A fitted model's guesses for known or invented materials (not calculations)

crystal	symmetry	theory	E$_{surf}$ [J/m2]
Nb$_{3}$CaTe$_{8}$(1 1 1) surface	#70	ML-r²SCAN+rVV10	0.35
Ti$_{2}$Ta$_{2}$Zr$_{12}$N$_{19}$(1 1 0) surface	#67	ML-DFT-r2SCAN	1.74
AgIr$_{3}$(0 0 1) surface	#139	ML-DFT-r2SCAN	1.30
NbFe$_{2}$Ge$_{4}$P$_{3}$Ru$_{3}$(2 1 0) surface	#123	ML-DFT-r2SCAN	1.59